Estimates from a network trained on simulations for possibly hypothetical materials:

Ba2GaScO5 in P21/c (at 300 K) was studied in ML-r2SCAN, where its isotopically pure lattice thermal conductivity equals 2.44 W/(m K). F9Ga2Rb3 in P6_3/mmc, hexagonal (calculated at 300 K) was studied in ML-r2SCAN, where its isotopically pure lattice thermal conductivity equals 0.89 W/(m K). BaNiO6Ru in C2, monoclinic (calculated at 300 K) was studied in ML-r²SCAN+U, where its isotopically pure lattice thermal conductivity equals 3.9 W/(m K). Al2Mo3S8Te2 in P2_1/c, monoclinic (calculated at 300 K) was studied in ML-r²SCAN+rVV10, where its isotopically pure lattice thermal conductivity equals 15.7 W/(m K). LiNa2Nb2O6Ta in P6_3/mmc, hexagonal was studied in ML-r2SCAN, where its average lattice thermal conductivity κL at 300 K without isotope scattering (Boltzmann transport equation, r2SCAN) equals 21.3 W/(m K). Within ML-r²SCAN+U+rVV10, Co3Mn6O16S8 in P6_3, hexagonal (calculated at 300 K) is found to have an isotopically pure lattice thermal conductivity of 2.15 W/(m K). HgGe7Te6S2 in R-3 was studied in ML-r²SCAN+rVV10, where its average lattice thermal conductivity κL at 300 K without isotope scattering (Boltzmann transport equation, r2SCAN) equals 0.86 W/(m K). Within ML-r²SCAN+rVV10, Rb3In5Ag2Te6Se4 in I-4 is found to have an average lattice thermal conductivity κL at 300 K without isotope scattering (Boltzmann transport equation, r2SCAN) of 0.316 W/(m K). Cd3Se2Te in Cmc2_1, orthorhombic was studied in ML-r²SCAN+rVV10, where its average lattice thermal conductivity κL at 300 K without isotope scattering (Boltzmann transport equation, r2SCAN) equals 2.92 W/(m K). Within ML-r²SCAN+U, FeMg30MnO32 in P1, triclinic (calculated at 300 K) is found to have an isotopically pure lattice thermal conductivity of 23.6 W/(m K). Within ML-r2SCAN, K2LiNaO2 in P-1, triclinic (calculated at 300 K) is found to have an isotopically pure lattice thermal conductivity of 1.70 W/(m K). TlAg31S16 in Imm2 (at 300 K) was studied in ML-r2SCAN, where its isotopically pure lattice thermal conductivity equals 0.290 W/(m K). Within ML-r²SCAN+rVV10, La3O12Sc5 in Ia-3d, cubic is found to have an average lattice thermal conductivity κL at 300 K without isotope scattering (Boltzmann transport equation, r2SCAN) of 4.1 W/(m K). Na3P (sodium phosphide) in P2_13, cubic (calculated at 300 K) was studied in ML-r2SCAN, where its isotopically pure lattice thermal conductivity equals 1.01 W/(m K). Within ML-r2SCAN, Pt4S5Zn in I-4m2, tetragonal (temperature: 300) is found to have an average lattice thermal conductivity κL at 300 K without isotope scattering (Boltzmann transport equation, r2SCAN) of 38 W/(m K). AgSbSeTe in Cc, monoclinic was studied in ML-r2SCAN, where its average lattice thermal conductivity κL at 300 K without isotope scattering (Boltzmann transport equation, r2SCAN) equals 0.48 W/(m K).